Estimates, from a fitted model

# ML-estimated volume per atom [Å³]; ML-estimated Debye temperature [K]; ML-estimated bulk modulus B [GPa]; ML-estimated highest zone-centre phonon frequency [cm⁻¹]
Li₃Al₂As₃O₁₂: 10.29, 603, 102, 970
Y0.75Gd0.25F3: 12.89, 401, 98, 520
SbSeCl [R-3m]: 27.0, 168, 26.3, 260
Rb₂Zn₃Sn₂S₈: 26.3, 217, 24.8, 400
Ca₄In₃H₁₀ [Cmce]: 13.86, 369, 40.0, 1400
Ga1.96In0.04Co3Si3O12: 9.82, 642, 180, 980
TiCoN₃F₁₀: 14.13, 242, 15.9, 1300
SrSmSc₅CuS₉: 20.2, 365, 78, 370